Calculated results with some random noise added

Q: What does approximate r2SCAN give for interstitial Zr diffusion in fluorite-type calcium difluoride (q = +4) (remark: 2 of the search's elastic bands or relaxations gave no result, which could hide a lower path; In r2SCAN a form with the displaced host atom further from the guest, or the host further rearranged, lies up to 0.8 eV below the lowest compact form; The r2SCAN search in 324 sites also met a path whose top is at only about 2.4 eV; The lowest form's or the saddle's largest moves, in the smaller cell and then in HSE06, add up to over 0.8 Å, so HSE06's value is less sure)?
A: The three-dimensional migration energy is 2.54 eV.